{"formula": "Nb5N6(0001) on Ti5Si3(10-10)", "xc": "ML-r2SCAN+rVV10", "remark": "this method failed a lab check", "work of separation [J/m²]": 3.62}
{"formula": "ZnSe(110) on GaSe(0001) [P63/mmc]", "xc": "ML-r2SCAN+rVV10", "remark": "this method failed a lab check", "work of separation [J/m²]": 0.22}
{"formula": "TiC(100) on AgAlSe2(110)", "xc": "ML-r2SCAN+rVV10", "remark": "this method failed a lab check", "work of separation [J/m²]": 0.79}
{"formula": "BaMoO4(112) on cubic ZnS(110)", "xc": "ML-r2SCAN+rVV10", "remark": "this method failed a lab check", "work of separation [J/m²]": 0.66}
{"formula": "P42/nmc HfO2(100) on Pm-3m MgAu(110)", "xc": "ML-r2SCAN+rVV10", "remark": "this method failed a lab check", "work of separation [J/m²]": 1.55}
{"formula": "NbAu2(11-20) on B6P(10-11)", "xc": "ML-r2SCAN+rVV10", "remark": "this method failed a lab check", "work of separation [J/m²]": 3.55}
{"formula": "Mg2Ge(110) on rhombohedral InSe(0001)", "xc": "ML-r2SCAN+rVV10", "remark": "this method failed a lab check", "work of separation [J/m²]": 0.37}
{"formula": "δ-NbN(100) on MgCN2(01-12)", "xc": "ML-r2SCAN+rVV10", "remark": "this method failed a lab check", "work of separation [J/m²]": 0.82}
{"formula": "MoSe2(0001) on Cu(100), lattice match 4", "xc": "ML-r2SCAN+rVV10", "remark": "this method failed a lab check", "work of separation [J/m²]": 1.05}
{"formula": "La2Hf2O7(110) on ZnSe(110)", "xc": "ML-r2SCAN+rVV10", "remark": "this method failed a lab check", "work of separation [J/m²]": 0.64}
{"formula": "MgAg(111) on Mg4Ta2O9(0001)", "xc": "ML-r2SCAN+rVV10", "remark": "this method failed a lab check", "work of separation [J/m²]": 1.26}
{"formula": "TiAl(101) on InP(111)B, lattice match 2", "xc": "ML-r2SCAN+rVV10", "remark": "this method failed a lab check", "work of separation [J/m²]": 2.64}
{"formula": "I4/mmm In(101) on P21/m TiS3(001)", "xc": "ML-r2SCAN+rVV10", "remark": "this method failed a lab check", "work of separation [J/m²]": 0.55}
{"formula": "TiSi2(001) [Fddd] on ZnGa2O4(100)", "xc": "ML-r2SCAN+rVV10", "remark": "this method failed a lab check", "work of separation [J/m²]": 2.57}
{"formula": "monoclinic HfO2(11-1) on Ge(100)", "xc": "ML-r2SCAN+rVV10", "remark": "this method failed a lab check", "work of separation [J/m²]": 0.88}
{"formula": "AgSbF6(110) on AlGaAs2(001) [zincblende (100)]", "xc": "ML-r2SCAN+rVV10", "remark": "this method failed a lab check", "work of separation [J/m²]": 0.81}